Surrogate-model predictions

At the ML-predicted r2SCAN level, interstitial Cr carrying total charge +1 in garnet Y3Al5O12 shows a migration barrier of 0.57 eV. According to ML-r2SCAN, Se hopping via vacancies in AlAs (space group F-43m) (zinc-blende, on As's site, paired with a vacancy of As, charge 0) has a migration energy of 2.66 eV. According to ML-HSE06, vacancy-mediated Ru_Si (V_Si partner) in charge state +1 in SiC (space group F-43m) (3C) has a migration barrier of 5.9 eV. According to surrogate HSE06, interstitial Cr atoms [+4] in TiO2 (anatase) has a migration energy of 1.47 eV. According to estimated r2SCAN, Br(C) diffusing via V(C), q = -1 in C (space group Fd-3m) (diamond-cubic) has a diffusion barrier of 8.94 eV. At the ML-predicted r2SCAN level, the Ag_Zr–V_Zr complex in ZrN (space group Fm-3m) (rock-salt) shows a migration barrier of 3.35 eV. According to ML-predicted HSE06, interstitial Mn atoms [0] in zinc-blende ZnTe has a diffusion barrier of 0.48 eV. According to ML-predicted r2SCAN, Zn on Si moving with a neighbouring V_Si [+2] in Si (diamond-cubic) has a migration energy of 1.33 eV. At the ML-estimated r2SCAN level, Ga_i [-1] in quartz-type GeO2 shows an energy barrier for diffusion (excluding formation) of 1 eV. At the ML-estimated r2SCAN level, interstitially diffusing Nb with charge +1 in zinc-blende ZnS shows a migration barrier of 1.18 eV. According to surrogate r2SCAN, Br migration by the vacancy mechanism in Al2O3 (space group C2/m) (θ-phase, on O's site, paired with a vacancy of O, charge +1) has a migration barrier of 4.23 eV. According to ML-estimated HSE06, interstitially diffusing Sn carrying total charge +4 in Si3N4 (β-phase) has a migration enthalpy of 0.49 eV. According to ML-HSE06, the +4 state of C on interstitial sites in zinc-blende InP has a migration barrier of 1.88 eV. At the surrogate HSE06 level, Ru migration by the interstitial mechanism in In2O3 (space group Ia-3) (bixbyite, charge +1) shows a migration barrier of 1.32 eV. According to ML-DFT-r2SCAN, vanadium migration by the interstitial mechanism in BAs (space group F-43m) (zinc-blende, charge +2) has a migration barrier of 2.76 eV. At the surrogate HSE06 level, interstitial Si atoms with charge +2 in YOF (space group R-3m) (rhombohedral) shows a migration barrier of 1.5 eV.